| formula | symmetry | system | theory | remark | result |
|---|---|---|---|---|---|
| Pm-3m NdZn(110)/P6_3/mmc AuSn(0001) stack | - | - | ML-r2SCAN+rVV10 | this method failed a lab check | work of separation (WoS) 2.55 J/m^2 |
| TmMg2 | P6_3/mmc, hexagonal | - | ML-r²SCAN | - | incompressibility 46.0 GPa |
| (110) ZrNi4Bi2 surface | P4_2/mnm, tetragonal | - | ML-r²SCAN | - | surface energy 0.75 J/m^2 |
| LiSrPrTeO6 | Cm, monoclinic | Li–Te exchange defect, charge: 0 | ML-r²SCAN | - | ΔE for site exchange of a nearby atom pair 3.79 eV |
| CuAl2PN4 | Pmn2_1, orthorhombic | - | ML-HSE | - | high-frequency dielectric constant ε_∞ 4.59 |
| Cc BiScO3(010) deposited on F-43m InP(111)A, coincidence cell 2 | - | - | ML-r2SCAN+rVV10 with HSE06 band edges | - | valence band offset ΔE_v (positive if lower in InP) -1.88 eV |
| NPd2 | P-3m1, trigonal | - | ML-GGA-PBEsol | - | incompressibility 198 GPa |
| AlTa3N6 | P-4m2 | Tl on N's site | ML-r²SCAN | further charges may be stable | ε(0/-) − E_v 1.54 eV |
| Si(111)/TiPdGe interface, with Zn segregated at the interface | - | - | ML-r2SCAN with HSE06 band edges | this method failed a lab check | φ_Bn 0.50 eV |
| P-3m1 MgBr2(0001) deposited on Pa-3 PtP2(110) | - | - | ML-r2SCAN+rVV10 with HSE06 band edges | - | valence band offset ΔE_v (positive if lower in PtP2) -2.48 eV |
| Al3Sc(111)–HfC(110) interface | - | - | ML-r2SCAN+rVV10 | this method failed a lab check | interfacial cleavage energy 3.90 J/m^2 |
| β-Al0.75In0.5Ga0.75O3/β-In0.5Al1.5O3 heterostructure on a (−201) β-Al0.75Ga1.25O3 substrate | - | - | an ML model of a dielectric-dependent hybrid + spin-orbit coupling | this method failed a lab check | conduction band offset ΔE_c (positive if lower in β-Al0.75In0.5Ga0.75O3) 0.84 eV |
| Imma Ca3GeO(121) on C2/c Y2SiO5(10-1) | - | - | ML-r2SCAN+rVV10 with HSE06 band edges | - | valence band offset ΔE_v (positive if lower in Y2SiO5) 5.57 eV |
| (102) TmPt2Si2 surface | I4/mmm, tetragonal | - | ML-r²SCAN | - | work function φ 4.10 eV |
| LaThH4 | I41/amd | - | ML-HSE | - | estimated VBM–CBM gap 0.00 eV |
| SrY2STe3 | Cmm2, orthorhombic | - | ML-r2SCAN+rVV10 | - | estimated VBM–CBM gap 1.07 eV |
| Ca3AgPd3Sn2 | P-62m | - | ML-r²SCAN | - | Drude plasma frequency 4.05 eV |
| Gd2TeO6 | Pmn21 | Gd vacancy | ML-HSE | further charges may be stable | ε(0/-) − E_v 1.60 eV |
| (120) In2SiTe surface | Pna2_1, orthorhombic | - | ML-r2SCAN+rVV10 | - | surface energy 0.58 J/m^2 |
| Ca15Ga6Si6Ge4B4 | P3_121, trigonal | - | ML-r²SCAN | - | G 42.6 GPa |
| zinc diarsenide | P4_32_12, tetragonal | C_As center, in the growth that favours it most | ML-r2SCAN with HSE06 band edges | further charges may be stable | midgap formation energy 2.37 eV |
| LaScO3/SrZr0.25Ti0.75O3 on Ca0.5Pb0.5ZrO3(001) | - | - | an ML model of a dielectric-dependent hybrid + spin-orbit coupling | this method failed a lab check | conduction band offset ΔE_c (positive if lower in LaScO3) -2.50 eV |
| film of Pm-3m LaMg(100) on C2/c NdB3O6(10-1) | - | - | ML-r2SCAN+rVV10 with HSE06 band edges | this method failed a lab check; 4f levels left out | φ_Bn 2.16 eV |
| (010) Ti5As4Se surface | Immm, orthorhombic | - | ML-r2SCAN+rVV10 | - | work function φ 4.02 eV |
| TlAg2SiF8 | P2/m, monoclinic | - | ML-r2SCAN+U | - | conduction-band effective mass 3.9 mₑ |
| Zr4SnTe5 | C2/m, monoclinic | - | ML-r2SCAN+rVV10 | - | formation enthalpy -0.93 eV/atom |
| glassy S38Pb36Ge22Sb4 | - | - | ML-r²SCAN | a learned potential made the glass | static dielectric constant 25.0 |
| HgZnSnS4 | I-4 | - | ML-r²SCAN | - | ion-clamped dielectric constant (r²SCAN) 6.37 |
| Pna2_1 CdP2(100)/P6_3/mmc K3Bi(0001) stack | - | - | ML-r2SCAN+rVV10 | this method failed a lab check | work of separation (WoS) 0.61 J/m^2 |
| KNb12C8Se8 | P6_3/mmc, hexagonal | - | ML-r²SCAN | - | G 31.7 GPa |
| Rb4ScI6 | P4/mnc, tetragonal | - | ML-r2SCAN+U+rVV10 | - | conduction-band effective mass 3.7 mₑ |
| Sc2Ta2C3 | C2/m, monoclinic | - | ML-r²SCAN | - | incompressibility 184 GPa |